Surrogate-model predictions

- Si (space group Fd-3m), Re migration by the interstitial mechanism, diamond-cubic, charge 0: ML-predicted HSE migration barrier 1.57 eV